ML-r2SCAN+rVV10 and r2SCAN predicts that MgB2Se2S2 [R-3m] has a m*_pol (electron) of 0.66 mₑ.